Estimates, from a fitted model

For each compound: ML-estimated volume per atom [Å³ per atom]; ML-estimated ΔH_f [eV/atom]; ML-estimated melting point [kelvin]; ML-estimated bulk modulus B [GPa]; ML-estimated room-temperature thermal conductivity [W/(m K)]
Sr8Si4H2O 26.2 -0.8 1398 42 1.05
Mg0.2Cu0.8F2 (P3121) 11.64 -2.3 1084 64 2.68
intermetallic Cs2Nb 53.4 0.27 601 8 3.49
Sm0.37Ce0.63O1.8 14.02 -3.8 2580 170 5.0
Dy3Co3Ga2Si (P-62m) 17.74 -0.58 1476 100 3.79
KInV2O7 (potassium indium vanadium oxide) 15.49 -2.3 1261 46 2.20
Ba2Sn3 35.5 -0.68 1210 33 1.63
C8H5ICl3N3 14.72 0.06 489 10 2.09